Crystal  Space group  Functional  Electron effective mass [m_e]
Sc₂Mn₂Cr₃Fe₂Cu₃O₁₆  P-42m  ML-r2SCAN+U  4.4
thorium plutonium niobium oxide (Th₂PuNbO₆)  C2/m  ML-DFT-r2SCAN  4.7
Sc₂Ni₆MoWSeO₁₇  Cmmm  ML-r2SCAN+U  4.0
thallium copper neptunium sulfide (TlCuNpS₃)  Cmcm  ML-DFT-r2SCAN  3.7
Li4La5Y15Te32  Pbca  ML-r2SCAN+rVV10  0.62
barium technetium molybdenum oxide (Ba₈TcMo₇O₂₄)  P6₃/m  ML-r2SCAN+U  8.4
Cs6HgBr6Cl2  Fm-3m  ML-r2SCAN+rVV10  0.70
CsSSbH  C2/c  ML-r2SCAN+rVV10  0.38